Estimated by a model fitted to DFT

| Crystal | Symmetry | Case | Method | Result |
|---|---|---|---|---|
| monoclinic HfO₂ | P2₁/c | oxygen-site nitrogen neighboring an interstitial vanadium atom | ML-hybrid DFT (HSE06) | association energy (positive if bound) for E_F at the CBM -0.12 eV |
| 4H-SiC | P63mc | nearest-neighbor pair of Ti in place of one Si atom and substitutional Cl on the C sublattice | estimated HSE06 | binding energy of the -1 complex 1.51 eV |